Machine-learning estimates, not calculations

Within estimated DFT-HSE06, a complex of a carbon-for-titanium substitution and a lanthanum-for-titanium substitution in anatase TiO2 is found to have an E_bind for (C_Ti–La_Ti)^{••} formed from C_Ti^{•} + La_Ti^{•} (> 0 is attractive) of 1.15 eV.
A complex of a chlorine-for-nitrogen substitution and a hydrogen interstitial defect in wurtzite AlN was studied in ML-predicted DFT-HSE06, where its E_bind for (Cl_N–H_i)^{•} formed from Cl_N^{••} + H_i′ (> 0 is attractive) equals 1.74 eV.
A complex of a carbon-for-nitrogen substitution and a phosphorus-for-boron substitution in BN (F-43m) was studied in estimated DFT-HSE06, where its E_bind for neutral defects (> 0 is attractive) equals 4.91 eV.
Within surrogate DFT-HSE06, a complex of an arsenic-for-oxygen substitution and a fluorine-for-oxygen substitution in tetragonal SrTiO3 (I4/mcm) is found to have an E_bind for (As_O–F_O)^{••••••••} formed from As_O^{•••••••} + F_O^{•} (> 0 is attractive) of -0.26 eV.
A complex of a sulfur-for-nitrogen substitution and a potassium interstitial defect in beta-Si3N4 was studied in ML-predicted DFT-HSE06, where its E_bind for (S_N–K_i)′′ formed from S_N′ + K_i′ (> 0 is attractive) equals 1.31 eV.
A complex of a fluorine interstitial defect and a nickel interstitial defect in molybdenite (MoS2) (P63/mmc) was studied in ML-estimated DFT-HSE06, where its E_bind for Fermi energy at mid-gap (> 0 is attractive) equals 0.51 eV.
Within ML-DFT-HSE06, a complex of a hafnium-for-gallium substitution and an iron interstitial defect in beta-Ga2O3 is found to have an E_bind for Fermi level at the host's own trapped hole's level (> 0 is attractive) of -2.26 eV.
Within surrogate DFT-HSE06, Ag on Ga's site next to a vacancy of Ga in wurtzite GaN (P63mc) is found to have an E_bind for neutral defects (> 0 is attractive) of 1.8 eV.
Within ML-DFT-HSE06, a complex of a carbon-for-oxygen substitution and an oxygen vacancy in wurtzite BeO (P63mc) is found to have an E_bind for (C_O–V_O)^{••••••} formed from C_O^{••••} + V_O^{••} (> 0 is attractive) of -3.45 eV.
Within surrogate DFT-HSE06, C on O's site next to interstitial vanadium (V, which isn't a vacancy) in theta-Al2O3 (C2/m) is found to have an E_bind for Fermi energy at mid-gap (> 0 is attractive) of 2.11 eV.
B on Hf's site next to Sn on Hf's site in monoclinic HfO2 (P21/c) was studied in ML-estimated DFT-HSE06, where its E_bind for neutral defects (> 0 is attractive) equals 0.25 eV.
A complex of antisite aluminum on the oxygen sublattice and a niobium-for-aluminum substitution in rhombohedral LaAlO3 was studied in ML-DFT-HSE06, where its E_bind for (Al_O–Nb_Al)^{•••••••} formed from Al_O^{•••••} + Nb_Al^{••} (> 0 is attractive) equals -1.21 eV.
A complex of a chlorine-for-oxygen substitution and a molybdenum-for-copper substitution in cuprite Cu2O was studied in ML-predicted DFT-HSE06, where its E_bind for neutral defects (> 0 is attractive) equals 1.24 eV.
Within estimated DFT-HSE06, a complex of a sulfur-for-oxygen substitution and a cobalt interstitial defect in cubic Y2O3 is found to have an E_bind for (S_O–Co_i)^{•••••••} formed from S_O^{••••} + Co_i^{•••} (> 0 is attractive) of -2.65 eV.
Within surrogate DFT-HSE06, Be on Ga's site next to F on As's site in zinc-blende GaAs (F-43m) is found to have an E_bind for neutral defects (> 0 is attractive) of 1.45 eV.
Within ML-estimated DFT-HSE06, a complex of a niobium-for-tungsten substitution and an oxygen interstitial defect in 2H-WSe2 is found to have an E_bind for (Nb_W–O_i)′ formed from Nb_W′ + O_i^{×} (> 0 is attractive) of 0.17 eV.